ML estimates for known or invented materials:

Calculations on the interface of Ba0.5Sr0.5TiO3 with CaHf0.25Ti0.75O3, strained to K0.5Ag0.5NbO3 (001) with an ML model of a dielectric-dependent hybrid + SOC (remark: this method failed a lab check) yield a barrier height for electrons going from Ba0.5Sr0.5TiO3 to CaHf0.25Ti0.75O3 of 0.30 eV.